Values estimated by a neural network for known or invented materials

- Ga2AsSb(112) surface (P-4m2): ML-r2SCAN valence band maximum below the vacuum level 4.83 eV
- non-crystalline Ga–Sb–Te–Se (7 at.% Ga, 7 at.% Sb, 10 at.% Te and 76 at.% Se): ML-r²SCAN+D3 (remark: a learned potential made the glass) estimated energy gap excluding band tails 1.15 eV
- Zn on AlGaSb2(001): ML-r2SCAN interfacial energy per unit area (γ_int) 0.57 J m-2
- Sr2CaMoO6(231) surface (I4/m): an ML model of the study of adsorption in HSE06+D4 (starting from r²SCAN's structures) adsorption energy E_ads of OH calculated using HSE06 with the D4 dispersion correction 0.27 eV
- interface of CdSe1−xTex (x = 0.6875) with InxGa1−xSb (x = 0.5) on InP(110): ML-HSE06 + spin-orbit coupling (remark: this method failed a lab check) valence band offset ΔEv (positive if lower in the second layer) -0.95 eV
- PaPo2 (P-3m1): ML-r2SCAN elastic shear modulus 9.2 GPa
- Ti12Mn5Ge4C9 (I-4m2): ML-r2SCAN estimated band gap 0.00 eV
- BaTaCd2Au3 (P1): ML-r2SCAN ΔHf -0.34 eV atom⁻¹
- Sr3Bi4S9 (Pnma): ML-r²SCAN+rVV10 estimated band gap 1.53 eV
- Y2FeC2 (Pnma): ML-HSE06 estimated band gap 0.00 eV
- SrSc2O4(001) surface (P21/m), from the bulk band edges: ML-r2SCAN valence band maximum below the vacuum level 3.58 eV
- Li10N3Br (P-6m2), Br migration by the vacancy mechanism, charge: 2, path: the easiest: ML-r²SCAN on a learned potential's paths Em 1.45 eV
- interface of β-AlGaO3 with β-Al0.5In0.25Ga1.25O3 on β-Al1.5Ga0.5O3(010): an ML model of a dielectric-dependent hybrid + spin-orbit coupling (remark: this method failed a lab check) valence band offset ΔEv (positive if lower in the second layer) -0.17 eV
- Ba2CaS3(10-13) surface (P-3m1): ML-r²SCAN+rVV10 valence band maximum below the vacuum level 4.45 eV
- Rb2PdTeS(100) surface (Imm2): ML-r2SCAN specific surface energy 0.37 J m-2
- Cs2LuTe2S7 (C2): ML-r²SCAN+rVV10 estimated band gap 1.29 eV
- Na3Al8Tl7O17 (P21): ML-r²SCAN+rVV10 K0 56 GPa
- CaHf2O5 (Pbam): ML-HSE06 electronic contribution to the dielectric constant 3.80
- C3HI2NS (P21/c), point defect Mg_C: ML-r²SCAN with HSE06 band edges (remark: further charges may be stable) (0/1−) defect level above the top of the valence band 2.07 eV
- PrIrZn (P-62m): ML-r2SCAN K0 108 GPa
- LaCd3Sb3 (R-3): ML-r²SCAN and r²SCAN+rVV10 electronic contribution to the dielectric constant 15.8
- Y6Mg2Al3ZnAg24 (P42/mnm), (111) surface: ML-r2SCAN WF 3.83 eV
- non-crystalline Zn–Si–Te (17 at.% Zn, 26 at.% Si and 57 at.% Te): ML-r²SCAN with HSE06's shift (remark: a learned potential made the glass; this method failed a lab check) estimated Eg (Tauc) 1.24 eV
- Hf3CuN (Cmcm): ML-r2SCAN ΔHf -0.93 eV atom⁻¹
- amorphous Si83Y17 oxynitride with 35% N: ML-HSE06 (remark: a learned potential made the glass) estimated energy gap including band tails 4.55 eV
- Rb2NaUSe4 (P2/m): ML-HSE06 with spin-orbit coupling estimated band gap 1.73 eV
- Sc17O21N3 (P1): ML-r2SCAN optical dielectric constant calculated with r2SCAN 4.68
- Bi2CuScSe5 (Cmc21), point defect v_Se^×, in the selenium-rich limit: ML-r2SCAN formation energy 1.80 eV
- Rb2NbIBr5 (Fmm2): ML-r²SCAN+rVV10 average electron effective mass 1.45 m0
- Ti2ZrTe (Immm): ML-r2SCAN estimated band gap 0.00 eV
- CuV on amorphous Al2O3: ML-r2SCAN (remark: a learned potential made the glass; this method failed a lab check) effective work function 4.00 eV
- Ru3Be in contact with a-HfO2, interfacial oxygen 4.5 nm⁻²: ML-r2SCAN (remark: a learned potential made the glass; this method failed a lab check) effective work function 4.69 eV